Surrogate-model predictions

Si, Ni_i^+2, diamond-cubic by ML-r2SCAN → rate-limiting migration barrier 0.54 eV
GaP, +1 state of interstitial Sb, zinc-blende by estimated r2SCAN → migration barrier 0.95 eV
wurtzite AlN, 0 state of Se_int by surrogate r2SCAN → migration barrier 1.29 eV
cuprite Cu2O, Sb_int in charge state -1 by ML-predicted HSE06 → migration energy 0.57 eV
ZrO2, interstitial Bi with charge +1, tetragonal by ML-estimated r2SCAN → rate-limiting migration barrier 1.37 eV
SiC (F-43m), -1 state of As interstitial, 3C by ML-predicted r2SCAN → migration barrier 1.77 eV
NiSi (Pnma), Co migration by the vacancy mechanism, orthorhombic, on Si's site, paired with a vacancy of Si by ML-predicted r2SCAN → long-range migration barrier 1.77 eV
α-Al2O3, diffusing S interstitials carrying total charge 0 by surrogate r2SCAN → migration barrier 1.52 eV
SrTiO3 (I4/mcm), Ta interstitial in the +3 charge state, tetragonal by surrogate HSE06 → long-range migration barrier 2.28 eV
W, F substituting W and migrating via a W vacancy, bcc by estimated r2SCAN → kinetic barrier to long-range diffusion 1.57 eV
orthorhombic YF3, Hf atom at an interstitial site with charge +4 by estimated r2SCAN → rate-limiting migration barrier 2.29 eV
Sc2O3 (Ia-3), interstitial Sb atom in the +3 charge state, bixbyite by estimated HSE06 → migration barrier 1.84 eV
Hf0.5Zr0.5O2 in hafnia's polar orthorhombic form, with Hf and Zr in alternate (001) planes, interstitially diffusing P [+3] by ML-estimated r2SCAN → hopping barrier for long-range diffusion 1.55 eV
hexagonal La2O3, As interstitial, q = +1 by surrogate HSE06 → long-range migration barrier 1.01 eV
BeO (P63mc), Ta(i) carrying total charge +5, wurtzite by ML-r2SCAN → kinetic barrier to long-range diffusion 3.46 eV
C, interstitial Al atoms with charge 0, diamond-cubic by estimated HSE06 → migration barrier 1.59 eV
WSe2 (P63/mmc), interstitial Cr diffusion, bulk 2H, charge 0 by estimated r2SCAN → activation energy for migration 1.2 eV
hcp Ru, Cu_Ru with a neighbouring V_Ru by ML-predicted r2SCAN → activation energy for migration 2.08 eV
Ag (Fm-3m), N migration by the vacancy mechanism, fcc, on Ag's site, paired with a vacancy of Ag by ML-r2SCAN → migration barrier 0.62 eV
CoSi2, Cu_Si with a neighbouring V_Si, fluorite-type by estimated r2SCAN → migration barrier 1.71 eV
MgO (Fm-3m), Au migration by the interstitial mechanism, rock-salt, charge +3 by ML-r2SCAN → energy barrier for diffusion (excluding formation) 1.51 eV
BN, substitutional Cd on the B sublattice diffusing with a B vacancy in the -4 charge state, zinc-blende by estimated r2SCAN → kinetic barrier to long-range diffusion 3.23 eV
HfSiO4 (I41/amd), vanadium migration by the interstitial mechanism, zircon-type, charge +1 by surrogate HSE06 hybrid DFT → migration barrier 0.89 eV
Ge, Cr in interstitial configuration carrying total charge 0, diamond-cubic by ML-predicted r2SCAN → migration enthalpy 0.51 eV
TiC (Fm-3m), Ni migration by the vacancy mechanism, rock-salt, on Ti's site, paired with a vacancy of Ti by surrogate r2SCAN → migration barrier 4.6 eV
Ga2O3 (C2/m), La on Ga moving with a neighbouring V_Ga in charge state -3, β-phase by surrogate r2SCAN → kinetic barrier to long-range diffusion 2.28 eV
AlAs (F-43m), Br migration by the vacancy mechanism, zinc-blende, on As's site, paired with a vacancy of As, charge +1 by ML-HSE06 → long-range migration barrier 2.7 eV
GaAs, -3 state of the P_As-V_As pair, zinc-blende by ML-estimated r2SCAN → migration barrier 2.78 eV
GaN (P63mc), W interstitial in the 0 charge state, wurtzite by ML-r2SCAN → hopping barrier for long-range diffusion 1.43 eV
Ta (Im-3m), P migration by the vacancy mechanism, bcc, on Ta's site, paired with a vacancy of Ta by estimated r2SCAN → migration enthalpy 1.07 eV
CdTe (F-43m), Ru interstitial in the 0 charge state, zinc-blende by ML-HSE06 → energy barrier for diffusion (excluding formation) 0.82 eV
wurtzite ZnO, Te_O–V_O pair [0] by ML-HSE06 → activation energy for migration 2.98 eV